ML estimates (not calculations).

According to ML-DD-RSH-CAM, an O_i center in Mg(NO3)2 (magnesium nitrate) [Pa-3] (remark: further charges may be stable) has a (+/0) defect level below the bottom of the conduction band of 5.37 eV. At the ML-r²SCAN level, Ba2Pr4TeSe3F8 [R-3] (remark: 4f moments left out) shows a magnetization M of 0.000 μ_B/atom.